Machine-learning estimates, not calculations

crystal & method & remark & work of separation [J/m²] \\
\hline
Pm-3m PrCd(111) on Fm-3m Al(111) & ML-r2SCAN+rVV10 & - & 2 \\
AlP(111)A deposited on SmSI(0001) & ML-r2SCAN+rVV10 & - & 0.5 \\
TiSe2(0001) deposited on Li2CeP2(0001) & ML-r2SCAN+rVV10 & this method failed a lab check: work of separation & 0.5 \\
LuS(100) deposited on Cu2CdSnTe4(101) & ML-r2SCAN+rVV10 & this method failed a lab check: work of separation & 1.5 \\
Co(0001) in contact with MoSi-ended Mo3Si(001) & ML-r2SCAN+rVV10 & this method has passed no lab check, and failed one on pairs that react & 4.5 \\
ZnAl2Te4(100) deposited on TiCoSb(110) & ML-r2SCAN+rVV10 & - & 1 \\
HfTe2(0001) deposited on PbTi3O7(001) & ML-r2SCAN+rVV10 & this method failed a lab check: work of separation & 0.5 \\
NbSe2(0001) deposited on Ni3N(10-11) & ML-r2SCAN+rVV10 & - & 2.2 \\
YbIn(111) deposited on LuMg(100) & ML-r2SCAN+rVV10 & - & 2.3 \\
AlF3(11-20) deposited on CdSnAs2(110) & ML-r2SCAN+rVV10 & - & 0.4 \\
ThN(111) deposited on SiC(100) (F-43m) & ML-r2SCAN+rVV10 & this method failed a lab check: work of separation & 5.3 \\
AlB2-type YSi2(11-20) deposited on HoHg(110) & ML-r2SCAN+rVV10 & - & 1.9 \\
BaMoO3(100) deposited on NdPt2(100) & ML-r2SCAN+rVV10 & - & 2.6 \\
VRh3(111) deposited on Al4CO4(110) & ML-r2SCAN+rVV10 & this method failed a lab check: work of separation & 1.3 \\
tetragonal BaTiO3(110) deposited on AlInN2(110) [wurtzite (10-10)] & ML-r2SCAN+rVV10 & - & 2 \\
R-3m TlBiTe2(0001) on F-43m AlAs(111)A & ML-r2SCAN+rVV10 & - & 0.4 \\
Cu3Sn(100) deposited on Co2FeAl(111) & ML-r2SCAN+rVV10 & - & 3.4 \\
P6/mmm YGa2(0001) on I41/amd TiO2(101) & ML-r2SCAN+rVV10 & this method failed a lab check: work of separation & 2.5 \\
AuZn(100) deposited on Pt(111) & ML-r2SCAN+rVV10 & - & 3.9 \\
TaNi2(110) deposited on PtSb(10-11) & ML-r2SCAN+rVV10 & - & 3.2 \\
Ni(100) deposited on Fe2B(001) & ML-r2SCAN+rVV10 & - & 5.3 \\
I4/mcm W5Si3(110) on Fm-3m Rh(100) & ML-r2SCAN+rVV10 & - & 5.4 \\
SrTiO3(110) deposited on LiCl(100) & ML-r2SCAN+rVV10 & - & 0.6 \\
LaRu2(100) deposited on HfIr3(100) & ML-r2SCAN+rVV10 & - & 4.8 \\
Mo5Si3(100) deposited on TaNi2(001) & ML-r2SCAN+rVV10 & - & 4.8 \\
Ti3Ge(110) deposited on Ag3Sn(100) & ML-r2SCAN+rVV10 & - & 2.2 \\
Pd(111) deposited on Sr2GeSe4(100) & ML-r2SCAN+rVV10 & this method failed a lab check: work of separation & 1.2 \\
FeRh(110) deposited on hexagonal Co(10-10) & ML-r2SCAN+rVV10 & - & 4.9 \\
Zr3Te(101) deposited on IrSi(010) & ML-r2SCAN+rVV10 & - & 3.7 \\
Zr5Si3(0001) deposited on NbAu2(10-10) & ML-r2SCAN+rVV10 & - & 3.9 \\
LaPd3(110) deposited on BaSnO3(110) & ML-r2SCAN+rVV10 & this method failed a lab check: work of separation & 2.5 \\
Ru(0001) deposited on VIr3(111) & ML-r2SCAN+rVV10 & - & 6.3 \\